Estimated by a model fitted to DFT

L12 ThRh3 (100)/rock-salt KF (100) was studied in surrogate r²SCAN+rVV10 (remark: this method failed a lab check: work of separation), where its work of separation equals 0.46 J/m².

the Pb (111)–VN (110) interface was studied in surrogate r²SCAN+rVV10 (remark: this method has passed no lab check, and failed one on pairs that react), where its work of separation equals 1.52 J/m².

orthorhombic ScGe (001)/cubic BeSe (100) was studied in surrogate r²SCAN+rVV10 (remark: this method failed a lab check: work of separation), where its work of separation equals 1.32 J/m².

Within surrogate r²SCAN+rVV10, enargite-type Cu3PSe4 (010)/hexagonal PrBr3 (10-10) is found to have a work of separation of 0.22 J/m².

Cmc21 MoP2(010) on R-3m TlBiTe2(10-14) was studied in surrogate r²SCAN+rVV10 (remark: this method failed a lab check: work of separation), where its work of separation equals 0.63 J/m².

Within surrogate r²SCAN+rVV10, Sr(001) on HfN(001) (rock salt structure) (remark: this method has passed no lab check, and failed one on pairs that react) is found to have a work of separation of 1.05 J/m².

Pm-3m TmMg(110) on P2/c GdTaO4(001) was studied in surrogate r²SCAN+rVV10 (remark: this method failed a lab check: work of separation), where its work of separation equals 1.76 J/m².

Within surrogate r²SCAN+rVV10, P63/mmc LiO(10-10) on P4/nmm LaCuOSe(100) is found to have a work of separation of 0.62 J/m².

Within surrogate r²SCAN+rVV10, NaTl-type LiGa (111)/tetragonal BiOF (001) (remark: this method failed a lab check: work of separation) is found to have a work of separation of 0.86 J/m².

tetragonal Cu2CdSnS4 (001)/monoclinic Ba2ZnO3 (001) was studied in surrogate r²SCAN+rVV10, where its work of separation equals 0.72 J/m².

the K (110)–WB (112) interface was studied in surrogate r²SCAN+rVV10 (remark: this method has passed no lab check, and failed one on pairs that react), where its work of separation equals 1.22 J/m².

Within surrogate r²SCAN+rVV10, P2/c YTaO4(001) on P-1 HfZrO4(001) [baddeleyite (001)] is found to have a work of separation of 2.99 J/m².